Bi2ScAlO6 (space group P2_1/c, no. 14), Bi_Sc defect by ML-r²SCAN with HSE06 band edges (remark: further charges may be stable) → (+/0) CTL above the VBM 1.23 eV
tantalum (space group Im-3m, no. 229), dilute limit of Ru doping by ML-r²SCAN → impurity solution energy relative to its pure element -1.34 eV
Ti3Be6Nb4Al3Co8 (space group P4/mmm, no. 123) by ML-GGA-PBEsol → compression modulus 181 GPa
GdGeAu (space group Pnma) by ML-r²SCAN+rVV10 → modulus of rigidity (G) 52 GPa
Fm-3m PaN(110)/F-43m GaSb(111)B, lattice match 4 by ML-r²SCAN+rVV10 with HSE06 band edges (remark: this method failed a lab check) → Schottky barrier height for electrons 0.56 eV
non-crystalline Fe86Zn8B6 (at.%) by ML-r²SCAN (remark: a learned potential made the glass) → density ρ 7.55 g/cm3
single-layer MoSSe (Se side down) contacted by Ru(10-11) by ML-r²SCAN+rVV10 with HSE06 band edges (remark: this method failed a lab check) → Schottky barrier height for electrons 0.98 eV
interface between Zn and InGaAs2(110) by ML-r²SCAN → interface energy 0.58 J m-2
Cr (space group Im-3m), dilute Pd solute by ML-r²SCAN → impurity solution energy relative to its pure element 0.51 eV
ordered GeSe0.2S0.8 (space group R3m, no. 160), Vac_S defect by ML-HSE (remark: further charges may be stable) → acceptor ionization energy (0/−) 0.38 eV
AgMg(110) on a LaOBr(001) substrate by ML-r²SCAN+rVV10 with HSE06 band edges → Schottky barrier height for electrons 1.19 eV
HfZr2Sn6O18 (space group P4/nmm) by ML-HSE → estimated band-gap energy 3.73 eV